Estimates, from a fitted model

For each compound: ML-estimated band gap [eV]; ML-estimated elastic modulus [GPa]; ML-estimated Debye temperature [K]; ML-estimated volume per atom [Å³ per atom]
Pb2LiReO6 is 2.4 62 220 13.64
AgIn2O0.3Te2.7Br is 1.1 26.7 133 31.8
Co2Ge2.91Sn0.09Se3 [R3] is 0.57 159 358 18.00
Li7.76Na0.24Be5B6O18 is 7.4 127 711 8.83
Fe1.6Mg0.4O3 is 2.0 199 594 10.41
Cs5HfP3 is 1.4 19.5 125 38.1
Sr2NbErO6 is 3.9 193 445 13.92
Eu8Cr2S15 [I41cd] is 1.3 79 267 21.8
KScS2O8 [P-3m1] is 6.0 56 382 14.30
CrGeWSe6 is 0.73 57 210 21.8
Na2MnMo2O9 is 2.3 61 350 13.72
In0.04La0.96BiAl2O6 is 3.8 225 483 11.23
Zn0.985In0.015S is 3.6 86 338 19.90
Al0.34Fe1.52Sc0.14O3 is 2.2 210 617 10.23
Al13K3O21 is 6.5 131 589 12.47
RbRhO2 is 1.8 125 343 14.78
CeCu2As2S7 is 1.4 46.7 248 21.7
Al1.94CdIn0.06Se4 is 3.0 54 240 25.4
Li2Nb4Se4O19 is 3.6 85 371 13.36
Cs2SbPtBr9 is 1.8 14.2 107 35.2
BaAlIS2 is 3.9 29.9 181 30.8
CuSiAgHgTe4 is 0.8 46.7 172 28.7
Ag4BaSi2S7 is 2.5 44.1 215 22.0
Sn0.46Ge0.54Se is 1.0 41.4 197 24.8